Crystal  Symmetry  System  Method  Defect formation energy [eV]
ErWN$_2$  No. 62  neutral nitrogen vacancy (V$_{\mathrm{N}}$), N-rich  ML-r²SCAN  2.53
SrPdSn  No. 62  neutral tin vacancy (V$_{\mathrm{Sn}}$), Sn-rich  ML-r²SCAN  2.06
Mo$_6$Zn$_3$GaH$_2$  No. 155  neutral hydrogen vacancy (V$_{\mathrm{H}}$), H-rich  ML-r²SCAN  0.96
BaAlRhPd$_3$  No. 51  neutral rhodium vacancy (V$_{\mathrm{Rh}}$), Rh-rich  ML-r²SCAN  0.64
HgCdSn$_2$P$_4$  No. 82  neutral phosphorus vacancy (V$_{\mathrm{P}}$), P-rich  ML-r²SCAN  1.44
Fe$_2$OsNb$_{16}$  No. 160  neutral osmium vacancy (V$_{\mathrm{Os}}$), Os-rich  ML-r²SCAN  3.68
SnHf$_4$Se$_8$  No. 166  neutral hafnium vacancy (V$_{\mathrm{Hf}}$), Hf-rich  ML-r²SCAN  1.92
Y$_4$Ir$_7$Ga$_6$  No. 229  neutral yttrium vacancy (V$_{\mathrm{Y}}$), Y-rich  ML-r²SCAN  4.38
Li2CaMg2GeTe2  R-3m  neutral Te vacancy, Te-rich  ML-r²SCAN+rVV10  4.40
CsCa$_4$Nb$_5$WO$_{20}$  No. 12  neutral oxygen vacancy (V$_{\mathrm{O}}$), O-rich  ML-r²SCAN  4.53
Ag$_2$Mo$_2$O$_7$  No. 15  neutral oxygen vacancy (V$_{\mathrm{O}}$), O-rich  ML-r²SCAN  3.62
Ba$_2$MgAu  No. 160  neutral gold vacancy (V$_{\mathrm{Au}}$), Au-rich  ML-r²SCAN  1.60
Hf$_2$GeN  No. 194  neutral nitrogen vacancy (V$_{\mathrm{N}}$), N-rich  ML-r²SCAN  3.85
TlSi$_3$SbSe$_5$  No. 160  neutral selenium vacancy (V$_{\mathrm{Se}}$), Se-rich  ML-r²SCAN+rVV10  1.76
Ti8ON7  Fm-3m  neutral Ti vacancy, Ti-rich  ML-r²SCAN  2.29
As$_2$TeS$_2$  No. 50  neutral tellurium vacancy (V$_{\mathrm{Te}}$), Te-rich  ML-r²SCAN  1.02
GeRh$_6$Sn$_3$Sb  No. 187  neutral tin vacancy (V$_{\mathrm{Sn}}$), Sn-rich  ML-r²SCAN  2.86
YCoSiN  No. 129  neutral nitrogen vacancy (V$_{\mathrm{N}}$), N-rich  ML-r²SCAN  3.20
Hf$_2$TiC$_3$  No. 71  neutral hafnium vacancy (V$_{\mathrm{Hf}}$), Hf-rich  ML-r²SCAN  8.30
Bi3SbSe6  P21/m  neutral Se vacancy, Se-rich  ML-r²SCAN+D4  1.47
Ti$_4$GeO$_{10}$  No. 113  neutral oxygen vacancy (V$_{\mathrm{O}}$), O-rich  ML-r²SCAN  3.92
Zr$_2$GeO$_6$  No. 150  neutral oxygen vacancy (V$_{\mathrm{O}}$), O-rich  ML-r²SCAN  4.88
Y$_2$Fe$_2$In  No. 127  neutral iron vacancy (V$_{\mathrm{Fe}}$), Fe-rich  ML-r²SCAN  0.50
Na$_2$V$_5$ZnAgO$_{14}$  No. 40  neutral oxygen vacancy (Vac$_{\mathrm{O}}$), O-rich  ML-r²SCAN  3.59
Ho$_3$Ge$_4$Si  No. 190  neutral silicon vacancy (V$_{\mathrm{Si}}$), Si-rich  ML-r²SCAN  1.07
In2Sc2MgLaCa6Sr3  #156  neutral V_Ca center, Ca-rich  ML-r²SCAN  0.89
Na$_4$Hf$_3$Mo$_3$S$_8$  No. 6  neutral sulfur vacancy (V$_{\mathrm{S}}$), S-rich  ML-r²SCAN  4.01
Nb$_4$GeC$_2$N  No. 1  neutral nitrogen vacancy (V$_{\mathrm{N}}$), N-rich  ML-r²SCAN  2.11
VPdGa$_2$  No. 123  neutral gallium vacancy (Vac$_{\mathrm{Ga}}$), Ga-rich  ML-r²SCAN  1.47
Ni6Sn2B  Fm-3m  neutral B vacancy, B-rich  ML-r²SCAN  0.45
SrCuCrS$_3$  No. 63  neutral strontium vacancy (V$_{\mathrm{Sr}}$), Sr-rich  ML-r²SCAN+rVV10  5.24
Ga3Te  Pm-3m  neutral Ga vacancy, Ga-rich  ML-r²SCAN  -0.46